Neural-network predictions for real and hypothetical materials:

ML-r2SCAN run on Al12Ni11B10 (space group No. 187) finished: heat of formation = -0.36 eV atom⁻¹